Formula, Symmetry, Functional, Incompressibility [GPa]
La8ScCu3Ru4O24, P-1, ML-r2SCAN, 160
ThGa4, Imma, ML-r2SCAN, 86
Ca2RhAlIn, Imm2, ML-r2SCAN, 57
Sr3AlO4, Pm-3m, ML-r2SCAN, 106
MnGe, Pnma, ML-r2SCAN, 82
LiMnScTi3O8, R3m, ML-r2SCAN, 152
LaAg2Zn2V3O12, I41/acd, ML-r2SCAN, 114
Li2Pd5H3, I4/mmm, ML-r2SCAN, 126
Hf2BeVTe2, P4mm, ML-r2SCAN+D4, 51.5
FrNbBr6, C2/c, ML-r2SCAN+rVV10, 14.9
Mg2CdSiBiTe4, P43, ML-r2SCAN, 32.9
ordered Hg0.5Zn0.5Se, R3m, ML-r2SCAN, 57
MnPt3O6, Cmmm, ML-r2SCAN+U, 216
V4Ru5Pd, P4/mmm, ML-r2SCAN, 253
Y9Po2Ir3Pb, Cmcm, ML-r2SCAN, 66
Li2HgGeSe4, R-3m, ML-r2SCAN+rVV10, 38.8
Ir2ZnB2, I4/mmm, ML-r2SCAN, 252
Al3Ge6Te5O10, P-1, ML-r2SCAN+rVV10, 40.5
Re2BeB3, P3m1, ML-r2SCAN, 315
LaRu2As2, I4/mmm, ML-r2SCAN, 108
Sb2Se2S, P-1, ML-r2SCAN+rVV10, 20.6
NaTl3Te2, Pmc21, ML-r2SCAN+rVV10, 21.4
Sc2Ta8AlCr6Mo2Ir5, Pmmn, ML-r2SCAN, 230
BaMnSi, Cmcm, ML-PBEsol, 33.1
MnNi5GeTeO12, P1, ML-r2SCAN+U, 171
Nb2Sb24O41, P222, ML-r2SCAN, 35.9
MnBN2, P-4m2, ML-r2SCAN, 235
CaY2Mg4Sb2P, Cmmm, ML-r2SCAN, 55
Ti4NbB6, Cmmm, ML-r2SCAN, 239
Sr5Ca7YZn10, P42/mcm, ML-r2SCAN, 30.5
TlNdCdS2Te, Cmcm, ML-r2SCAN+rVV10, 32.9
Fe2InP, Cmcm, ML-r2SCAN, 100